Estimates for ideal, clean interfaces

Fm-3m Au(110) on Fd-3m Bi2Ru2O7(100) was studied in ML-estimated r2SCAN+rVV10, where its work of separation equals 1.32 J/m².
Within ML-estimated r2SCAN+rVV10, RbLuS₂(101̄1) (R3̄m) covered by Rh(100) (Fm3̄m) (remark: this method failed a lab check: work of separation) is found to have a work of separation of 1.48 J/m².
InS(101) (Pnnm) covered by SrMg(111) (Pm3̄m) was studied in ML-estimated r2SCAN+rVV10 (remark: this method failed a lab check: work of separation), where its work of separation equals 1.76 J/m².
ThS₂(100) (Pnma) covered by NbB(001) (Cmcm) was studied in ML-estimated r2SCAN+rVV10 (remark: this method failed a lab check: work of separation), where its work of separation equals 1.48 J/m².
Within ML-estimated r2SCAN+rVV10, Fe₃Al(100) (Fm3̄m) covered by Pd₃Sn(111) (Pm3̄m) is found to have a work of separation of 3.15 J/m².
Al(100) (Fm3̄m) covered by YMg(100) (Pm3̄m) was studied in ML-estimated r2SCAN+rVV10, where its work of separation equals 2.32 J/m².
Within ML-estimated r2SCAN+rVV10, RbErS₂(0001) (R3̄m) covered by Cu(110) (Fm3̄m) (remark: this method failed a lab check: work of separation) is found to have a work of separation of 0.35 J/m².
BeO(112̄0) (P6₃mc) covered by Ga₃PO₇(112̄0) (R3m) was studied in ML-estimated r2SCAN+rVV10, where its work of separation equals 1.73 J/m².
Sn(100) on CaSnO₃(001) was studied in ML-estimated r2SCAN+rVV10 (remark: this method failed a lab check: a work of adhesion's change between two substrates), where its work of separation equals 1.01 J/m².
Within ML-estimated r2SCAN+rVV10, Pmmn RuB2(001) on P42/mnm MgH2(110) (remark: this method failed a lab check: work of separation) is found to have a work of separation of 2.3 J/m².
Cd(101̄1) (P6₃/mmc) covered by MoTe₂(001) (P2₁/m) was studied in ML-estimated r2SCAN+rVV10, where its work of separation equals 0.76 J/m².
Fm-3m Cu(110) on R-3m RbLaSe2(11-20) was studied in ML-estimated r2SCAN+rVV10 (remark: this method failed a lab check: work of separation), where its work of separation equals 1.03 J/m².